Estimates for ideal, clean interfaces

Q: What does surrogate r2SCAN+rVV10 give for an aluminum (111)/lithium phosphide (10-10) junction (remark: this method failed a lab check: work of separation)?
A: The ideal work of separation (W_sep) is 0.7 J m⁻².

Q: What does surrogate r2SCAN+rVV10 give for a palladium monosilicide (011)/manganese aluminum (001) junction?
A: The ideal work of separation (W_sep) is 3 J m⁻².

Task: estimate the surrogate r2SCAN+rVV10 result for Fm-3m Ag(100) on Cmce Ba2PdF6(100) (remark: this method failed a lab check: work of separation).
Answer: ideal work of separation (W_sep) 0.6 J m⁻²

Q: What does surrogate r2SCAN+rVV10 give for a BaNbO3 (111)/hexagonal niobium nitride (10-11) junction?
A: The ideal work of separation (W_sep) is 2.7 J m⁻².

Task: estimate the surrogate r2SCAN+rVV10 result for P63/mmc Ti2AlN(0001) on Cmcm ZrSi2(001).
Answer: ideal work of separation (W_sep) 3.8 J m⁻²

Q: What does surrogate r2SCAN+rVV10 give for a Ca2AsI (10-14)/tetragonal lead titanate (100) junction?
A: The ideal work of separation (W_sep) is 1 J m⁻².

Q: What does surrogate r2SCAN+rVV10 give for a sodium iodide (100)/cadmium telluride (100) junction?
A: The ideal work of separation (W_sep) is 0.4 J m⁻².

Q: What does surrogate r2SCAN+rVV10 give for a FeCo (110)/lanthanum zirconate (110) junction (remark: this method failed a lab check: work of separation)?
A: The ideal work of separation (W_sep) is 0.9 J m⁻².